# Values estimated by a neural network for real and hypothetical materials

Q: What does ML-r2SCAN meta-GGA give for SrPt2Al4 (space group Pnma)?
A: The real relative permittivity (n² − k²) at 633 nm is -9.4.